{"formula": "Y3Mg9Pd2", "sg": "Immm", "xc": "ML-r²SCAN", "bulk modulus B [GPa]": 50.2}
{"formula": "ReSi on CdS(10-10)", "xc": "ML-r²SCAN", "interface energy [J m⁻²]": 1.58}
{"formula": "orthorhombic ordered SrGe0.25Si0.75(001) surface", "sg": "Pmm2", "xc": "ML-r²SCAN", "surface energy [J m⁻²]": 0.41}
{"formula": "amorphous Si50Ga32B18 oxide", "xc": "ML-r2SCAN+rVV10", "remark": "a learned potential made the glass", "dens. [g cm⁻³]": 2.85}
{"formula": "Fe", "sg": "Fd-3m", "case": "dilute Zn solute", "xc": "ML-r²SCAN", "solution energy relative to the elemental solute [eV]": 0.31}
{"formula": "AlAs/InAlAs (In fraction 0.1875) grown on GaP(110)", "xc": "ML-HSE06 + SOC", "remark": "this method failed a lab check", "hole barrier from AlAs into In0.1875Al0.8125As [eV]": -0.20}
{"formula": "hexagonal PtNdSe3", "sg": "P6/mmm", "xc": "ML-r²SCAN", "E_f [eV/atom]": -1.17}
{"formula": "cubic Fe3Mo3N", "sg": "Fd-3m", "case": "neutral nitrogen vacancy, N-rich", "xc": "ML-r²SCAN", "E_f [eV]": 2.13}